Approximate values from a learned model:

formula & space group & functional & ε1 at 633 nm \\
\hline
Er2Lu4Ga3 & Pnma & ML-r²SCAN & -3.1 \\
Fe2VNi9 & P4/mmm & ML-r²SCAN & -12.4 \\
CsN8 & P6/mmm & ML-r²SCAN & 1.4 \\
Fe3Rh3Pt2 & Pmmm & ML-r²SCAN & -11.2 \\
Y2Ag2Sn10Ir & P4/mmm & ML-r²SCAN & -14.8 \\
SrGa2Al2 & I4/mmm & ML-r²SCAN & 8.3 \\
La2Cu2Zn & C2/m & ML-r²SCAN & -11.0 \\
BaLaMn2S5 & P4/mmm & ML-r²SCAN & 7.9 \\
Rh5InAl2 & Pbam & ML-r²SCAN & -5.7 \\
SrZnC & Pmmm & ML-r²SCAN & -2.5 \\
ScZr2O3 & P-62m & ML-r2SCAN+U & 10.5 \\
Fe4Zn3 & I4/mmm & ML-r²SCAN & -5.8 \\
Zr3Zn2Al3 & Cmcm & ML-r²SCAN & 1.1 \\
Sc2Pt4GaSi & Amm2 & ML-r²SCAN & 9.6 \\
MnNb3Cd2GeTe9 & Cmmm & ML-r2SCAN+rVV10 & 11.8 \\
Y6Fe2AgSn5O & P4/mmm & ML-r²SCAN & 4.5 \\
Sr3AuAl4 & Pmmn & ML-r²SCAN & -0.4 \\
Ca2Ag3Al5 & Ibam & ML-r²SCAN & -7.8 \\
Ta4SiSc2As & P-6m2 & ML-r²SCAN & 2.7 \\
Ba2RePd6 & Pbam & ML-r²SCAN & 4.9 \\
OSb3 & C2/m & ML-r2SCAN+rVV10 & 10.1 \\
Al4RhZn3 & Pmma & ML-r²SCAN & -10.6 \\
Hf15Cr5Rh6Se4 & P63/m & ML-r²SCAN & 4.6 \\
ThZn2Fe6Sn2C & I4/mmm & ML-r²SCAN & 0.4 \\